Surrogate-model predictions

formula  functional  remark  ideal work of separation [J m⁻²]
cubic Rh(110) deposited on orthorhombic Ga(001)  surrogate r2SCAN+rVV10  -  4.5
tetragonal BaTiO3(110) deposited on orthorhombic ScAlN2(110) [wurtzite (10-10)]  surrogate r2SCAN+rVV10  -  1.44
hexagonal NbN(10-10) deposited on cubic CaO(100)  surrogate r2SCAN+rVV10  this method failed a lab check: work of separation  0.75
P63mc MoN(11-20) on I4/mcm Nb5Si3(101)  surrogate r2SCAN+rVV10  -  4.41
rhombohedral Ti8C5(01-12) deposited on cubic BaSnO3(110)  surrogate r2SCAN+rVV10  this method failed a lab check: work of separation  3.9
cubic Co(100) deposited on monoclinic BiVO4(010)  surrogate r2SCAN+rVV10  this method failed a lab check: work of separation  1.65
cubic Mg2GeO4(110) deposited on orthorhombic SrSnO3(001)  surrogate r2SCAN+rVV10  -  3.22
tetragonal CaWO4(001) deposited on orthorhombic ZnSiN2(010)  surrogate r2SCAN+rVV10  -  2.28
orthorhombic Zr3AlN(001) deposited on tetragonal Sr2Nb5O9(001)  surrogate r2SCAN+rVV10  -  2.19
tetragonal IrO2(101) deposited on hexagonal NiSb(0001)  surrogate r2SCAN+rVV10  -  2.72
hexagonal PtSn(10-10) deposited on cubic CdS(100)  surrogate r2SCAN+rVV10  this method failed a lab check: work of separation  1.09
tetragonal MgGeP2(001) deposited on cubic PtAs2(100)  surrogate r2SCAN+rVV10  -  1.67
tetragonal FeGa3(001) deposited on cubic PtAs2(100)  surrogate r2SCAN+rVV10  -  2.18
tetragonal In(001) deposited on orthorhombic Mg2SiO4(100)  surrogate r2SCAN+rVV10  this method failed a lab check: work of separation  0.64
cubic Ba3SnO(110) deposited on orthorhombic Hf3AlN(010)  surrogate r2SCAN+rVV10  -  1.54
hexagonal ScB2(10-11) deposited on cubic Al(111)  surrogate r2SCAN+rVV10  -  2.47
orthorhombic HfGeTe4(010) deposited on cubic Na2S(110)  surrogate r2SCAN+rVV10  -  0.24
I41/amd HfSiO4(110) on Fm-3m KBr(100)  surrogate r2SCAN+rVV10  -  0.37
cubic BaMoO3(100) deposited on cubic Al(111)  surrogate r2SCAN+rVV10  -  2.02
cubic Pb(100) deposited on tetragonal Ti5Se4(110)  surrogate r2SCAN+rVV10  -  0.71
tetragonal ZrAl3(001) deposited on tetragonal LaCuOSe(101)  surrogate r2SCAN+rVV10  this method failed a lab check: work of separation  1.43
tetragonal YB4(001) deposited on cubic Xe(100)  surrogate r2SCAN+rVV10  this method failed a lab check: work of separation  0.3
P63/mmc Ti(0001) on Pc Ag2ZnSiS4(010)  surrogate r2SCAN+rVV10  this method failed a lab check: work of separation  2.33
cubic LaMg3(100) deposited on rhombohedral MoS2(0001)  surrogate r2SCAN+rVV10  this method failed a lab check: work of separation  1.14
cubic TaIr3(100) deposited on hexagonal PtSn(10-11)  surrogate r2SCAN+rVV10  -  3.93
Ni(111)/orthorhombic perovskite-type LaGaO3(100) interface  surrogate r2SCAN+rVV10  this method failed a lab check: a work of adhesion's change between two substrates  1.68
hexagonal Ti(0001) deposited on cubic HoHg(100)  surrogate r2SCAN+rVV10  -  3.17
Pnma TiB(001) on P6/mmm HfB2(10-11)  surrogate r2SCAN+rVV10  -  3.97
Pm-3m MgAu(111) on I4/m Ba2CaWO6(101)  surrogate r2SCAN+rVV10  this method failed a lab check: work of separation  1.69
Fm-3m Pd(111) on I4/mmm TiAl3(101)  surrogate r2SCAN+rVV10  -  4.62
P-62m Pt2Ge(10-11) on Pnma NiSi(001)  surrogate r2SCAN+rVV10  -  3.06
monoclinic TaSb2(20-1) deposited on orthorhombic Ca2Ge(001)  surrogate r2SCAN+rVV10  this method failed a lab check: work of separation  1.33